Estimated by a model fitted to DFT

| Formula | Symmetry | Case | Theory | Remark | Result |
|---|---|---|---|---|---|
| C | #227 | substitutional B dopant neighboring a H interstitial defect | ML-estimated HSE06 hybrid DFT | shallow levels aren't counted | trap level Et − Ev (2-/-) 5.05 eV |
| InGaZnO4 | #10 | substitutional Ag on the In site neighboring substitutional Hf on the Zn site, an ordered alloy | estimated HSE06 hybrid DFT | shallow levels aren't counted | trap level Et − Ev (+/2+) 0.19 eV |
| cubic BN | - | substitutional Al on the B site neighboring a Co interstitial defect | estimated HSE06 hybrid DFT | shallow levels aren't counted | trap level Et − Ev (0/+) 4.47 eV |
| zincblende SiC | - | substitutional As on the Si site neighboring substitutional vanadium on the Si site | ML-estimated HSE06 hybrid DFT | shallow levels aren't counted | trap level Et − Ev (0/+) 1.48 eV |
| rutile TiO2 | P42/mnm | F on O's site next to Sc on Ti's site | surrogate HSE06 hybrid DFT | shallow levels aren't counted | trap level Et − Ev (-/0) 3.12 eV |
| 2H-MoS2 | P63/mmc | C on S's site next to interstitial K | ML-estimated HSE06 hybrid DFT | shallow levels aren't counted | trap level Et − Ev (-/0) 0.84 eV |
| ceria (CeO2) | - | substitutional Al on the Ce site neighboring a Cu interstitial defect | estimated HSE06 hybrid DFT | shallow levels aren't counted | trap level Et − Ev (-/0) 3.43 eV |
| sinoite (Si2N2O) | - | substitutional Hf on the Si site neighboring a N monovacancy | estimated HSE06 hybrid DFT | shallow levels aren't counted | trap level Et − Ev (-/0) 3.42 eV |
| wurtzite ZnO | - | substitutional Be on the Zn site neighboring substitutional Li on the Zn site | estimated HSE06 hybrid DFT | shallow levels aren't counted | trap level Et − Ev (-/0) 0.62 eV |
| bixbyite In2O3 | Ia-3 | Ti on In's site next to interstitial Cr | ML-predicted HSE06 hybrid DFT | shallow levels aren't counted | trap level Et − Ev (3+/4+) 0.97 eV |
| α-quartz SiO2 | P3221 | B on Si's site next to interstitial Fe | ML-predicted HSE06 hybrid DFT | shallow levels aren't counted | trap level Et − Ev (-/0) 5.86 eV |
| wurtzite GaN | #186 | substitutional C on the Ga site neighboring a vanadium interstitial defect | ML-estimated HSE06 hybrid DFT | shallow levels aren't counted | trap level Et − Ev (+/2+) 2.47 eV |
| beta-Ga2O3 | C2/m | Ag on Ga's site next to interstitial Ni | estimated HSE06 hybrid DFT | shallow levels aren't counted | trap level Et − Ev (2-/-) 3.97 eV |
| cubic ZnTe | - | F interstitial defect neighboring a Ni interstitial defect | surrogate HSE06 hybrid DFT | shallow levels aren't counted | trap level Et − Ev (0/+) 0.55 eV |
| alpha-Al2O3 | - | substitutional F on the O site neighboring substitutional Sr on the Al site | ML-predicted HSE06 hybrid DFT | shallow levels aren't counted | trap level Et − Ev (0/+) 0.78 eV |
| Cu2O | Pn-3m | N on O's site next to interstitial Mn | ML-predicted HSE06 hybrid DFT | shallow levels aren't counted | trap level Et − Ev (0/+) 1.54 eV |